Output of a DFT surrogate for known or invented materials:

[ML-r2SCAN+rVV10 with HSE06 band edges] Mg2SiO4(100) (olivine type) with a CuAu(101) overlayer: Schottky barrier Φn = 3.82 eV
[ML-r2SCAN meta-GGA] Mo3Re on amorphous HfO2 with 7 O/nm² between them (remark: a learned potential made the glass): unrelaxed W_sep = 2.96 J m-2
[ML-r2SCAN+rVV10] WSSe monolayer (Se side down)/Ti3C2Cl2 interface: unrelaxed work of adhesion = 0.29 J m-2
[ML-r2SCAN meta-GGA] Cu6NiOsPt4 in Pmmm, No. 47, (112) face: work function Φ = 5.17 eV
[ML-r2SCAN meta-GGA] Pt4Cu in I4/m, No. 87, Pt and Cu on each other's sites, charge: 0: antisite pair formation energy (nearby sites) = 0.20 eV
[ML-HSE06+SOC] In0.875Ga0.125As0.8125P0.1875/In0.3125Al0.375Ga0.3125Sb on In0.4375Al0.5625Sb(001) (remark: this method failed a lab check): band offset CBM(In0.3125Al0.375Ga0.3125Sb) − CBM(In0.875Ga0.125As0.8125P0.1875) = 1.04 eV
[ML-r2SCAN+rVV10 with HSE06 band edges] P6322 Ni3N(0001) on Cmcm InBr(010) (remark: this method failed a lab check): Schottky barrier Φn = 0.51 eV
[ML-r2SCAN meta-GGA] MgGa4GeN6 in P-1: estimated bandgap = 2.31 eV
[ML-r2SCAN+rVV10] amorphous Sb42In34Sn24 oxide (remark: a learned potential made the glass): Young's modulus = 107 GPa
[ML-DFT (PBEsol)] NbRuGe in P-62m, No. 189: ΔEf = -0.46 eV/atom
[ML-r2SCAN+U] Fe8Sb2O15 in R32, No. 155, (0001) face, from the bulk band edges: IP = 5.70 eV
[ML-r2SCAN meta-GGA] CdGeAs2 in Pca21, (320) surface: specific surface energy = 0.55 J m-2
[ML-r2SCAN+rVV10] monolayer h-BN on IrO2(110): unrelaxed work of adhesion = 0.70 J m-2
[ML-r2SCAN+rVV10] KBr(110) (rock salt type) with a Ba(110) overlayer (remark: this method failed a lab check): work of interfacial separation per unit area = 0.33 J m-2
[ML-HSE06+SOC] In0.4375Ga0.5625As0.75P0.25/In0.8125Ga0.1875As0.875P0.125 interface, strained to InP (001) (remark: this method failed a lab check): band offset CBM(In0.8125Ga0.1875As0.875P0.125) − CBM(In0.4375Ga0.5625As0.75P0.25) = -0.22 eV
[ML-HSE06+SOC] Ga0.5625In0.4375As/In0.1875Al0.8125As0.25P0.625Sb0.125 interface, strained to In0.0625Ga0.9375As (001) (remark: this method failed a lab check): band offset CBM(In0.1875Al0.8125As0.25P0.625Sb0.125) − CBM(In0.4375Ga0.5625As) = 0.39 eV